Estimates, from a fitted model

# ML-estimated band gap E_g [eV]; ML-estimated optical dielectric constant; ML-estimated linear thermal expansion coefficient [10⁻⁶/K]; ML-estimated bulk modulus [GPa]
K2PdBr0.96Cl3.04 = 1.78 2.81 44 14.3
SrAg$_{2}$Sn$_{0.11}$Ge$_{0.89}$Se$_{4}$ = 1.39 7.2 15 40.5
Si$_{0.98}$Ge$_{0.02}$O$_{2}$ = 8.50 2.33 12 41.4
Cs$_{2}$Sn$_{0.91}$In$_{0.2}$I$_{5.8}$ = 1.16 4.91 37 10.7
YbO$_{3}$ = 3.40 4.07 13 105
Al0.1Ga0.9N = 3.55 4.97 4.2 200
Sr2La2CuTe2O12 = 2.63 3.94 10 114
(NF4)2PdCl4 (space group P4/mmm) = 2.76 2.72 32 10.1